# Surrogate-model predictions (not first-principles results)

At the ML-r²SCAN level, Ga$_{3}$CuAl$_{2}$ [P4/mmm, tetragonal] shows an ω$_{p}$ of 9.52 eV.

At the ML-r²SCAN+rVV10 level, In2Bi [Immm] shows an ω$_{p}$ of 7.98 eV.